These calculated values have been blurred a little, so none is exact

{"compound": "β-gallium(III) oxide", "space_group": "C2/m, #12", "system": "Va_Ga center", "method": "approximate DFT-HSE06", "remark": "v_Ga(+1) can rearrange into a lower defect; the host may rearrange around v_Ga(+1); v_Ga can rearrange into a lower defect", "(+/−) transition level below the conduction band [eV]": 1.79}
{"compound": "HfZrO4", "space_group": "Pc", "system": "Mg on Hf's site next to Si on Hf's site, an ordered alloy", "method": "approximate DFT-HSE06", "remark": "the host may rearrange around Mg_Hf–Si_Hf(+1); a lower state of Mg_Hf–Si_Hf(+1) may be missing; the host may rearrange around Mg_Hf–Si_Hf(0)", "(+/0) donor level below the conduction band [eV]": 4.78}
{"compound": "polar orthorhombic hafnia", "space_group": "Pca21, #29", "system": "(Ta_Hf–N_O) defect complex", "method": "approximate DFT-HSE06", "remark": "some electrons of N_O–Ta_Hf(-6) may be the host's own; N_O–Ta_Hf(-6) may not be converged; some electrons of N_O–Ta_Hf(-8) may be the host's own; N_O–Ta_Hf(-8) may not be converged", "(6−/8−) transition level below the conduction band [eV]": 0.5}
{"compound": "monoclinic zirconium dioxide", "system": "(Si_Zr–Sc_Zr) defect complex", "method": "approximate DFT-HSE06", "remark": "the host may rearrange around Sc_Zr–Si_Zr(+1); the host may rearrange around Sc_Zr–Si_Zr(+2)", "(2+/+) double donor level below the conduction band [eV]": 4.62}